Surrogate-model predictions

lanthanum(110) (Fm-3m) deposited on yttrium monosilicide (001) (Cmcm) / surrogate r2SCAN+rVV10 / work of separation per unit area 2.07 J m⁻²
Pd₃S(110) (Cmcm) deposited on NdCd(110) (Pm-3m) / surrogate r2SCAN+rVV10 / work of separation per unit area 3.38 J m⁻²
iron(110) (Im-3m) deposited on Ru₂Si(001) (Pnma) / surrogate r2SCAN+rVV10 / work of separation per unit area 4.29 J m⁻²
Fm-3m BaTe(100) on P-3m1 TiS2(0001) / surrogate r2SCAN+rVV10 / work of separation per unit area 0.46 J m⁻²
lithium(110)/ruthenium dioxide (110) / surrogate r2SCAN+rVV10 (remark: this method has passed no lab check, and failed one on pairs that react) / interface separation energy 3.53 J m⁻²
Fm-3m Au(100) on I-4m2 KGa3(112) / surrogate r2SCAN+rVV10 (remark: this method failed a lab check: work of separation) / work of separation per unit area 2.03 J m⁻²
I4/mcm Hf2Si(101) on Fm-3m VN(100) / surrogate r2SCAN+rVV10 / work of separation per unit area 2.46 J m⁻²
R-3c Ni3C(10-14) on Cmcm ScGe(111) / surrogate r2SCAN+rVV10 / work of separation per unit area 3.35 J m⁻²
zirconium monogermanide (110) (Pnma) deposited on lanthanum oxybromide (001) (P4/nmm) / surrogate r2SCAN+rVV10 (remark: this method failed a lab check: work of separation) / work of separation per unit area 0.47 J m⁻²
Fd-3m TiW(100) [bcc (100)] on I4/mmm Ba2HfS4(001) / surrogate r2SCAN+rVV10 (remark: this method failed a lab check: work of separation) / work of separation per unit area 1.3 J m⁻²
niobium-tin(100) (Pm-3n) deposited on Pd₇Se₂(10-1) (P2₁/c) / surrogate r2SCAN+rVV10 / work of separation per unit area 4.12 J m⁻²
aluminum nitride (10-10) (P6₃mc) deposited on gold(I) bromide (001) (P4₂/ncm) / surrogate r2SCAN+rVV10 / work of separation per unit area 0.37 J m⁻²
bismuth(01-15) (R-3m) deposited on ScPt(111) (Pm-3m) / surrogate r2SCAN+rVV10 / work of separation per unit area 1.74 J m⁻²
CaO₂H₂(0001) (P-3m1) deposited on zirconia(111) (Fm-3m) / surrogate r2SCAN+rVV10 / work of separation per unit area 0.54 J m⁻²
Pd₃Sn(110) (Pm-3m) deposited on lead sesquioxide (100) (P2₁/c) / surrogate r2SCAN+rVV10 (remark: this method failed a lab check: work of separation) / work of separation per unit area 1.63 J m⁻²
scandium diboride (10-11) (P6/mmm) deposited on La₁₀Si₈O₃(10-10) (P6/mmm) / surrogate r2SCAN+rVV10 / work of separation per unit area 2.24 J m⁻²
C2/c GdNbO4(010) on R-3c Fe2O3(01-12) / surrogate r2SCAN+rVV10 / work of separation per unit area 1.91 J m⁻²
tungsten(100) (Im-3m) deposited on Cr₅B₃(101) (I4/mcm) / surrogate r2SCAN+rVV10 / work of separation per unit area 6.12 J m⁻²
chromium aluminum carbide (0001) (P6₃/mmc) deposited on zirconia(001) (P4₂/nmc) / surrogate r2SCAN+rVV10 (remark: this method failed a lab check: work of separation) / work of separation per unit area 2.35 J m⁻²
LaZn(110) (Pm-3m) deposited on iron palladium (001) (P4/mmm) / surrogate r2SCAN+rVV10 / work of separation per unit area 3 J m⁻²
molybdenum phosphide (10-11) (P-6m2) deposited on ZrRu(100) (Pm-3m) / surrogate r2SCAN+rVV10 / work of separation per unit area 4.14 J m⁻²
Fm-3m TaN(100) on Fm-3m ThN(111) / surrogate r2SCAN+rVV10 / work of separation per unit area 2.71 J m⁻²
Fd-3m MgAl2O4(100) on Cc Ga2Se3(010) / surrogate r2SCAN+rVV10 / work of separation per unit area 1.42 J m⁻²
V₃Sb(100) (Pm-3n) deposited on TiGa₃(001) (I4/mmm) / surrogate r2SCAN+rVV10 / work of separation per unit area 3.18 J m⁻²